Machine-learned estimates follow: all values approximate what the named method would give, and none is a calculation or measurement. Some random noise has been added.

Estimated relaxed film-substrate work of separation for the interface between Au(001) and TaC(001) (rock salt structure) containing a sheet density of 7.6e14 Ti atoms per cm² (remark: this method has passed no lab check, and failed one on pairs that react) (ML-estimated r2SCAN+rVV10): 3.27 J/m2.
The ML-estimated r2SCAN data give the relaxed film-substrate work of separation for an overlayer of Ir(001) on RuB2(110) (ruthenium diboride structure) with an amount of H equivalent to 0.58 ML at the buried interface (remark: not checked against measurements) as about 2.86 J/m².
ML-estimated r2SCAN | Pb(001) on Sn-ended Zr2SnC(0001) (211 MAX structure) with 3.6 H atoms per square nanometre where the two meet (remark: not checked against measurements) | separation energy per unit area (after relaxation, impurity kept on the side that minimizes the energy) | 0.7 J/m²
For the TiN(001)/caesium chloride-type RuSi(110) boundary decorated with Cl at an areal density of 11.1 nm^-2 (remark: this method has passed no lab check, and failed one on pairs that react), ML-estimated r2SCAN+rVV10 gives the relaxed work of separation (impurity left on the energetically preferred surface) as 1.4 J/m2.
Q: What is the ML-estimated r2SCAN+rVV10 work of separation (relaxed, with the impurity staying on whichever surface gives the lower energy) for Ru(0001)/rhombohedral perovskite-type LaAlO3(10-14) with 7.4e14 C atoms per square centimetre between film and substrate (remark: this method failed a lab check: a work of adhesion's change between two substrates)? A: 1.6 J/m².
Using ML-estimated r2SCAN+rVV10, we find that the separation energy per unit area (after relaxation, impurity kept on the side that minimizes the energy) for an interface holding 7.4e14 atoms/cm² of S between In(101) and orthorhombic perovskite-type LaGaO3(120) (remark: this method failed a lab check: a work of adhesion's change between two substrates) is 0.77 J/m².
The ML-estimated r2SCAN+rVV10 relaxed work of separation (cost per unit area of detaching the film, with the impurity on the more favourable face) for Bi(0001) in contact with fluorite-type ThO2(111) across an interface containing 2.00 ML of Ti (remark: this method failed a lab check: a work of adhesion's change between two substrates) is about 1.0 J/m².
System: the Cu(111)-on-B-ended Mo2B(001) (CuAl2 structure) interface carrying 9.0 atoms/nm² of B (remark: not checked against measurements); functional: ML-estimated r2SCAN; relaxed work of separation (impurity left on the energetically preferred surface): 3.1 J/m2.
In the case of the Ir(111)-on-rock salt-type TiN(110) interface carrying 2.4 C atoms per square nanometre (remark: this method has passed no lab check, and failed one on pairs that react), the work of separation (relaxed, with the impurity staying on whichever surface gives the lower energy) from ML-estimated r2SCAN+rVV10 is about 3.47 J/m².
Applied to Ag(111) on WSi2(001) (molybdenum disilicide structure) with Cl at an areal density of 13.4 nm^-2 trapped beneath the film (remark: this method has passed no lab check, and failed one on pairs that react), ML-estimated r2SCAN+rVV10 gives the work of separation as 2.1 J/m².
Next is a layer of Ir(111) on a substrate of tetragonal zirconia-type HfO2(101) with 0.71 ML of F sandwiched between them (remark: this method failed a lab check: a work of adhesion's change between two substrates), where ML-estimated r2SCAN+rVV10 puts the separation energy per unit area (after relaxation, impurity kept on the side that minimizes the energy) at about 2.1 J/m².
Note that the ML-estimated r2SCAN+rVV10 relaxed work of separation (impurity left on the energetically preferred surface) for Ag(111)/α-cristobalite-type SiO2(101) with a sheet density of 3.7e14 C atoms per cm² between film and substrate (remark: this method failed a lab check: a work of adhesion's change between two substrates) is 0.66 J/m2.
The interfacial work of separation (both surfaces relaxed, impurity retained by the one that binds it more strongly) for the Pt(001)/NaTaO3(120) (orthorhombic perovskite structure) interface after the addition of Si at 7.5 atoms per nm² (remark: not checked against measurements), according to ML-estimated r2SCAN, is 1.2 J/m².
The short answer is that the ML-estimated r2SCAN+rVV10 relaxed work of separation (cost per unit area of detaching the film, with the impurity on the more favourable face) for the Ag(111)/rutile-type OsO2(101) interface with Cr at a dose of 6.1e14 cm^-2 (remark: this method has passed no lab check, and failed one on pairs that react) is 1.9 J/m2.
Turning to Cu(001) bonded to aluminium diboride-type MgB2(10-11) with P at 0.38 monolayer coverage in between (remark: not checked against measurements), the ML-estimated r2SCAN relaxed work of separation (cost per unit area of detaching the film, with the impurity on the more favourable face) amounts to about 1.7 J/m2.
[ML-estimated r2SCAN+rVV10] The separation energy per unit area (after relaxation, impurity kept on the side that minimizes the energy) for the Bi(0001)/NiSi(011) (MnP structure) junction incorporating a sheet density of 6.8e14 Al atoms per cm² (remark: this method has passed no lab check, and failed one on pairs that react) is 1.19 J/m².
What does ML-estimated r2SCAN give for the relaxed film-substrate work of separation of the Cr(110)/SiO2(101) (α-cristobalite structure) stack with S at 0.45 monolayer coverage between the layers (remark: not checked against measurements)? about 0.1 J/m².
ML-estimated r2SCAN | Ag(111) on C-ended tungsten carbide-type WC(0001) with F at 2.0 atoms per nm² between them (remark: not checked against measurements) | relaxed separation work | about 2.04 J/m²
